Properties predicted by machine learning for materials that may not exist:

melt-quenched amorphous Ge-Te-Se-Si (30 at.% Te, 16 at.% Se and 8 at.% Si, balance Ge) was studied in ML-r²SCAN+D3 (remark: a learned potential made the glass), where its estimated gap without tail states equals 1.14 eV.
melt-quenched amorphous Se-Si-Te (37 at.% Si and 9 at.% Te, balance Se) was studied in ML-HSE06 (remark: a learned potential made the glass), where its estimated gap without tail states equals 2.66 eV.
Within ML-r2SCAN, melt-quenched amorphous aluminum scandium magnesium oxide (Sc/(Al+Sc+Mg) = 0.3, Mg/(Al+Sc+Mg) = 0.2) (remark: a learned potential made the glass) is found to have an estimated gap with tail states of 4.05 eV.
Within ML-r²SCAN+D3, melt-quenched amorphous Te-Ge-Se-Ga (28 at.% Ge, 13 at.% Se and 9 at.% Ga, balance Te) (remark: a learned potential made the glass) is found to have an estimated gap without tail states of 1.04 eV.
melt-quenched amorphous As-S-Te (35 at.% S and 12 at.% Te, balance As) was studied in ML-r²SCAN+D3 (remark: a learned potential made the glass), where its estimated gap without tail states equals 1.52 eV.
Within ML-r2SCAN, amorphous Si58Ta22Sr20 oxide (remark: a learned potential made the glass) is found to have an estimated gap with tail states of 4.02 eV.
Within ML-HSE06, amorphous As17Si6Ga6Te71 (remark: a learned potential made the glass) is found to have an estimated gap without tail states of 1.33 eV.
melt-quenched amorphous Se-Ge-Sb-Si (27 at.% Ge, 15 at.% Sb and 13 at.% Si, balance Se) was studied in ML-r²SCAN+D3 (remark: a learned potential made the glass), where its estimated gap without tail states equals 1.39 eV.
Within ML-HSE06, amorphous Al51Ge37Y12 oxide (remark: a learned potential made the glass) is found to have an estimated gap with tail states of 4.94 eV.
amorphous Ge27Sb11Si10Se52 was studied in ML-r²SCAN+D3 (remark: a learned potential made the glass), where its estimated gap without tail states equals 1.53 eV.
Within ML-r2SCAN, melt-quenched amorphous SiAlTaYON (21.9 at.% Si, 8.8 at.% Al, 3.3 at.% Ta, 2.6 at.% Y, 52.7 at.% O and 10.8 at.% N) (remark: a learned potential made the glass) is found to have an estimated gap with tail states of 3.33 eV.
Within ML-HSE06, melt-quenched amorphous Te-As-Si-S (19 at.% As, 15 at.% Si and 15 at.% S, balance Te) (remark: a learned potential made the glass) is found to have an estimated gap without tail states of 1.70 eV.
Within ML-HSE06, melt-quenched amorphous magnesium silicon yttrium oxide (Si/(Mg+Si+Y) = 0.2, Y/(Mg+Si+Y) = 0.16) (remark: a learned potential made the glass) is found to have an estimated gap with tail states of 4.99 eV.
Within ML-HSE06, melt-quenched amorphous titanium silicon scandium oxide (Si/(Ti+Si+Sc) = 0.27, Sc/(Ti+Si+Sc) = 0.08) (remark: a learned potential made the glass) is found to have an estimated gap with tail states of 4.14 eV.
Within ML-HSE06, amorphous Si46Y29La25 oxide (remark: a learned potential made the glass) is found to have an estimated gap with tail states of 5.69 eV.
Within ML-r2SCAN, melt-quenched amorphous SiSrON (28.4 at.% Si, 11.6 at.% Sr, 43.2 at.% O and 16.8 at.% N) (remark: a learned potential made the glass) is found to have an estimated gap with tail states of 3.41 eV.
amorphous Ti80Si20 oxide was studied in ML-r2SCAN (remark: a learned potential made the glass), where its estimated gap with tail states equals 2.84 eV.
Within ML-HSE06, melt-quenched amorphous Te-Se-Si-As (17 at.% Se, 16 at.% Si and 15 at.% As, balance Te) (remark: a learned potential made the glass) is found to have an estimated gap without tail states of 1.67 eV.
Within ML-r²SCAN+D3, melt-quenched amorphous S-Te-Ge (15 at.% Te and 13 at.% Ge, balance S) (remark: a learned potential made the glass) is found to have an estimated gap without tail states of 1.75 eV.
Within ML-r2SCAN, amorphous Y51Al30Si19 oxynitride with 20% N (remark: a learned potential made the glass) is found to have an estimated gap with tail states of 3.42 eV.
melt-quenched amorphous S-Si-Se (38 at.% Si and 13 at.% Se, balance S) was studied in ML-r²SCAN+D3 (remark: a learned potential made the glass), where its estimated gap without tail states equals 2.71 eV.
amorphous Sb18Ge18As16Te36Se12 was studied in ML-HSE06 (remark: a learned potential made the glass), where its estimated gap without tail states equals 1.39 eV.
Within ML-HSE06, melt-quenched amorphous magnesium scandium silicon oxide (Sc/(Mg+Sc+Si) = 0.25, Si/(Mg+Sc+Si) = 0.22) (remark: a learned potential made the glass) is found to have an estimated gap with tail states of 5.20 eV.
Within ML-HSE06, amorphous Ta67Si33 oxynitride with 9% N (remark: a learned potential made the glass) is found to have an estimated gap with tail states of 4.06 eV.